# Output of a DFT surrogate for materials that may not exist (not calculations)

[ML-HSE] AuCsCuTe4V (Pna2_1): optical polarizability = 42.3 Å³ per formula unit
[ML-r²SCAN] KLiCu2Te2 (C2/m): optical polarizability = 22.4 Å³ per formula unit
[ML-HSE] CuOScTe (P4/nmm): optical polarizability = 11.8 Å³ per formula unit
[ML-HSE] BiCl6GaIn (C2): optical polarizability = 32.0 Å³ per formula unit
[ML-HSE] Na2Pb3Cu2As2S10 (C2/m): optical polarizability = 68 Å³ per formula unit
[ML-r²SCAN] neodymium indium oxide (R-3m): optical polarizability = 9.1 Å³ per formula unit
[ML-HSE] Na2O6SiU (P4_2/m): optical polarizability = 12.9 Å³ per formula unit
[ML-HSE] FeInK2O6Pt (C2/m): optical polarizability = 17.9 Å³ per formula unit
[ML-HSE] Ba2GdF7 (P21/c): optical polarizability = 12.3 Å³ per formula unit
[ML-HSE] CuIn2O4 (Fd-3m): optical polarizability = 11.1 Å³ per formula unit
[ML-HSE] MnMoTeO6 (P21212): optical polarizability = 15.3 Å³ per formula unit
[ML-HSE] Cu2Co3O5 (R3m): optical polarizability = 14.7 Å³ per formula unit
[ML-r²SCAN and r²SCAN+rVV10] Ba3Te2O (P-3m1): optical polarizability = 30.2 Å³ per formula unit
[ML-r²SCAN] C3N12Sc4Zr3 (R-3c): optical polarizability = 38.7 Å³ per formula unit
[ML-HSE] K2O8PbSe2 (R-3m): optical polarizability = 18.8 Å³ per formula unit
[ML-r²SCAN and r²SCAN+rVV10] AsS3Sb (Ima2): optical polarizability = 22.0 Å³ per formula unit
[ML-HSE] Mn2Sb2Sr (I4/mmm): optical polarizability = 23.1 Å³ per formula unit
[ML-r²SCAN] ZnAgSF (P4/nmm): optical polarizability = 8.6 Å³ per formula unit
[ML-HSE] Co2MnMoO9PRb5 (P-1): optical polarizability = 33.5 Å³ per formula unit
[ML-HSE] CdCl2O2Sr2 (C2/m): optical polarizability = 14.5 Å³ per formula unit
[ML-r²SCAN] F7PaRb2 (C2/c): optical polarizability = 12.6 Å³ per formula unit
[ML-r²SCAN and r²SCAN+rVV10] BaCr2Se4 (Pmmn): optical polarizability = 31.0 Å³ per formula unit
[ML-r²SCAN] CaY5O7F3 (Cmc21): optical polarizability = 24.0 Å³ per formula unit
[ML-HSE] HfO5PtSr (C2/c): optical polarizability = 14.8 Å³ per formula unit
[ML-HSE] GaTiTaO6 (P42nm): optical polarizability = 13.2 Å³ per formula unit
[ML-r²SCAN and r²SCAN+rVV10] MoS6W2 (P3m1): optical polarizability = 29.5 Å³ per formula unit
[ML-HSE] Al2Fe2O9Sb2 (P-1): optical polarizability = 22.8 Å³ per formula unit
[ML-HSE] spodiosite-type AsCa2ClO4: optical polarizability = 11.2 Å³ per formula unit
[ML-HSE] CuF2MgO (P2/m): optical polarizability = 4.91 Å³ per formula unit
[ML-HSE] CaCrF6 (R-3): optical polarizability = 8.0 Å³ per formula unit
[ML-r²SCAN and r²SCAN+rVV10] BaSr3S4 (Cmmm): optical polarizability = 28.6 Å³ per formula unit
[ML-r²SCAN+U and HSE06] Cs8K3AgF24 (I-4m2): optical polarizability = 49.4 Å³ per formula unit